# A fitted model's guesses for known or invented materials (not first-principles results)

Within ML-HSE06 + SOC, a Sn₀.₁₂₅Ge₀.₈₇₅/Si₀.₅₆₂₅Ge₀.₃₄₃₇₅Sn₀.₀₉₃₇₅ heterostructure, strained to Ge (110) (remark: this method failed a lab check) is found to have a valence band lineup (Ge₀.₈₇₅Sn₀.₁₂₅ measured from Si₀.₅₆₂₅Ge₀.₃₄₃₇₅Sn₀.₀₉₃₇₅) of 0.56 eV.